Approximate values from a learned model for real and hypothetical materials (not first-principles results):

| compound | space group | functional | remark | result |
|---|---|---|---|---|
| YPt<sub>2</sub>/silicon(110) Schottky contact, with In segregation | - | ML-r2SCAN | - | interfacial energy γ 0.16 J m⁻² |
| I4/mcm SrS2(001) on Fd-3m Si(100) | - | ML-r2SCAN+rVV10 with HSE06 band edges | - | VBO (SrS<sub>2</sub> relative to Si) -0.09 eV |
| magnesium sulfide (100) [Fm-3m] on a molybdenum dioxide (100) [P4<sub>2</sub>/mnm] substrate, lattice match 2 | - | ML-r2SCAN+rVV10 | this method failed a lab check | W<sub>sep</sub> 0.49 J m⁻² |
| CdScZr<sub>2</sub>N<sub>2</sub> | P6<sub>3</sub>/mmc | ML-r2SCAN | - | bulk elastic modulus 146 GPa |